Calculated results with some random noise added

| Crystal | Space group | Case | Method | Remark | Result |
|---|---|---|---|---|---|
| beta-Si3N4 | - | Ti_Si–C_N center | approximate HSE06 | - | transition level above valence band (+1/0) 1.07 eV |
| diamond cubic Si | Fd-3m, No. 227 | Zn_Si–Ge_Si center | approximate HSE06 | - | transition level above valence band (+1/0) -0.34 eV |
| ordered Hf0.5Zr0.5O2 | Pc, No. 7 | F_O–Al_Zr center, compositionally ordered alloy | approximate HSE06 | - | transition level above valence band (-1/-2) 5.55 eV |
| α-Al2O3 | R-3c | C on O's site next to Ti on Al's site | approximate HSE06 | C_O–Ti_Al(+5) may not be converged; C_O–Ti_Al(+4) may not be converged | transition level above valence band (+5/+4) 0.97 eV |
| C | Fd-3m | Mg on C's site next to Mg on C's site | approximate HSE06 | - | binding energy (positive if they attract) (Mg_C(-1) + Mg_C(-1) → Mg_C–Mg_C(-2)) 4.46 eV |
| quartz (SiO2) | P3_221, No. 154 | Zr_Si–Mg_Si center | approximate HSE06 | Mg_Si–Zr_Si(0) has rearranged away from the named sites; the host may rearrange around Mg_Si–Zr_Si(0); the host may rearrange around Mg_Si(+1); a lower state of Mg_Si(+1) may be missing | binding energy (positive if they attract) (Fermi level at the valence band's top) 0.82 eV |
| monoclinic HfO2 | - | Y_Hf–In_Hf center | approximate HSE06 | - | binding energy (positive if they attract) (In_Hf(-1) + Y_Hf(-1) → In_Hf–Y_Hf(-2)) -0.05 eV |
| beta-Ga2O3 | C2/m | Ca on Ga's site next to Zn on Ga's site | approximate HSE06 | - | transition level above valence band (0/-1) 0.99 eV |
| CaF2 | Fm-3m, No. 225 | V_Ca–O_F center | approximate HSE06 | the host may rearrange around O_F–v_Ca(-1); O_F–v_Ca can rearrange into a lower defect; the host may rearrange around O_F(+1) | binding energy (positive if they attract) (O_F(+1) + v_Ca(-2) → O_F–v_Ca(-1)) 1.55 eV |
| hexagonal La2O3 | P-3m1, No. 164 | V_O–Si_La center | approximate HSE06 | - | binding energy (positive if they attract) (Si_La(-1) + v_O(0) → Si_La–v_O(-1)) 0.23 eV |
| cubic Y2O3 | Ia-3 | F on O's site next to Ge on Y's site | approximate HSE06 | some electrons of F_O–Ge_Y(-4) may be the host's own; the host may rearrange around F_O–Ge_Y(-4) | transition level above valence band (-2/-4) 5.77 eV |
| 4H-SiC | - | H_i–B_Si center | approximate HSE06 | at or just beyond a band edge in HSE06 | transition level above valence band (-1/-2) 3.13 eV |
| 2H-MoS2 | P63/mmc | C on S's site next to Cl on S's site | approximate HSE06 | - | binding energy (positive if they attract) (between neutral defects) 0.86 eV |
| tetragonal SrTiO3 | - | point defect V_Ti | approximate HSE06 | sensitive to the host's soft mode; the perfect host can distort, which the reference lacks; the host may rearrange around v_Ti(0); v_Ti can rearrange into a lower defect | transition level above valence band (0/-4) 1.1 eV |
| zinc-blende ZnSe | - | H_i–V_Zn center | approximate HSE06 | - | binding energy (positive if they attract) (Fermi level at mid-gap) 2.02 eV |
| monoclinic ZrO2 | P2_1/c, No. 14 | Nb_Zr–La_Zr center | approximate HSE06 | the host may rearrange around La_Zr–Nb_Zr(+2) | transition level above valence band (+2/+1) 0.33 eV |
| w-AlN | - | N_i–Zr_Al center | approximate HSE06 | - | binding energy (positive if they attract) (between neutral defects) 3.91 eV |
| hexagonal GaN | - | F_i–Mg_Ga center | approximate HSE06 | Mg_Ga–F_i can rearrange into a lower defect; F_i can rearrange into a lower defect | binding energy (positive if they attract) (Mg_Ga(-1) + F_i(0) → Mg_Ga–F_i(-1)) 0.6 eV |
| zinc-blende GaAs | - | O_As–Cu_Ga center | approximate HSE06 | - | binding energy (positive if they attract) (Cu_Ga(-1) + O_As(+1) → Cu_Ga–O_As(0)) 1.17 eV |
| BeO | P6_3mc, No. 186 | interstitial cobalt diffusion, wurtzite, net charge 0, unpaired electrons: 1 | approximate HSE06 | - | migration barrier (within the (0 0 1) plane) 0.51 eV |
| Ge | Fd-3m | C migration by the interstitial mechanism, diamond-cubic, charge 0, unpaired electrons: 2 | approximate r²SCAN | - | migration barrier (in all three dimensions) 1.02 eV |
| LiTaO3 | R3c, No. 161 | interstitial manganese diffusion, rhombohedral, triply positive, unpaired electrons: 4 | approximate HSE06 | - | migration barrier (within the (0 0 1) plane) 1.68 eV |
| hexagonal GeO2 | - | V_O–N_O center | approximate HSE06 | N_O–v_O(-1) has rearranged away from the named sites | binding energy (positive if they attract) (N_O(-1) + v_O(0) → N_O–v_O(-1)) 0.56 eV |
| zinc-blende Si0.5Ge0.5 | - | O_i–H_i center, compositionally ordered alloy | approximate HSE06 | - | transition level above valence band (+1/-1) 0.63 eV |
| MgO | Fm-3m | N on O's site next to Na on Mg's site | approximate HSE06 | N_O–Na_Mg(+4) may not be converged; N_O(+4) may not be converged | binding energy (positive if they attract) (N_O(+4) + Na_Mg(0) → N_O–Na_Mg(+4)) 2.42 eV |
| 2H-WS2 | - | V_W–Mo_W center | approximate HSE06 | - | binding energy (positive if they attract) (Mo_W(0) + v_W(0) → Mo_W–v_W(0)) 0.08 eV |
| BN | F-43m, No. 216 | interstitial silver diffusion, zinc-blende, singly positive | approximate HSE06 | - | migration barrier (in all three dimensions) 1.74 eV |
| zircon-type ZrSiO4 | - | V_O–Al_Si center | approximate HSE06 | - | binding energy (positive if they attract) (Al_Si(0) + v_O(+2) → Al_Si–v_O(+2)) 0.58 eV |
| InGaZnO4 | P2/m, No. 10 | F_i–Al_Zn center, compositionally ordered alloy | approximate HSE06 | F_i can rearrange into a lower defect | binding energy (positive if they attract) (Al_Zn(+1) + F_i(-1) → Al_Zn–F_i(0)) 0.85 eV |
| Ir | Fm-3m, No. 225 | tantalum–vacancy pair moving on the iridium sublattice, fcc | approximate r²SCAN | - | migration barrier (in all three dimensions) 2.99 eV |
| Cu2O | Pn-3m | Zn on Cu's site next to interstitial H | approximate HSE06 | the host may rearrange around H_i(-1) | binding energy (positive if they attract) (Fermi level at the conduction band's bottom) 0.92 eV |